Ca3 O1 Si1 (Imma, no. 74), Ba-on-Ca substitution, at the chemical potential limit most favorable to the defect | ML-r2SCAN with HSE06 band edges (remark: further charges may be stable) | formation energy with Fermi level in mid gap: 0.67 eV